Estimates for ideal, clean interfaces

1. SiC (110) (F-43m) deposited on SnTe (110) (Fm-3m): ML-estimated r²SCAN+rVV10 ideal work of separation 1.67 J m-2
2. CdP2 (010) (Pna21) deposited on Ga2O3 (01-12) (R-3c): ML-estimated r²SCAN+rVV10 ideal work of separation 0.79 J m-2
3. Ta2C (0001) (P-3m1) deposited on NiO (100) (Fm-3m): ML-estimated r²SCAN+rVV10 (remark: this method failed a lab check: work of separation) ideal work of separation 1.51 J m-2
4. MgB2 (0001) (P6/mmm) deposited on Be (10-11) (P63/mmc): ML-estimated r²SCAN+rVV10 ideal work of separation 4.37 J m-2
5. RhSi (110) (P213) deposited on Co (0001) (P63/mmc): ML-estimated r²SCAN+rVV10 ideal work of separation 3.71 J m-2
6. P4/nmm ZrS(001) on Im-3m Cs(110): ML-estimated r²SCAN+rVV10 ideal work of separation 0.47 J m-2
7. Ta2B (001) (I4/mcm) deposited on LiBr (100) (Fm-3m): ML-estimated r²SCAN+rVV10 (remark: this method failed a lab check: work of separation) ideal work of separation 0.45 J m-2
8. HfSi (001) (Pnma) deposited on NaInS2 (10-11) (R-3m): ML-estimated r²SCAN+rVV10 (remark: this method failed a lab check: work of separation) ideal work of separation 1.4 J m-2
9. Mg (0001)/Ca-terminated CaZrO3 (010): ML-estimated r²SCAN+rVV10 (remark: this method failed a lab check: a work of adhesion's change between two substrates) ideal work of separation 0.93 J m-2
10. R-3 CaPdF6(01-12) on Fm-3m LiF(100): ML-estimated r²SCAN+rVV10 ideal work of separation 0.2 J m-2
11. P63mc AlN(11-20) on Pnma SnS(100): ML-estimated r²SCAN+rVV10 ideal work of separation 0.59 J m-2
12. Sr2Nb5O9 (001) (P4/mmm) deposited on ZrN (100) (Fm-3m): ML-estimated r²SCAN+rVV10 ideal work of separation 1.34 J m-2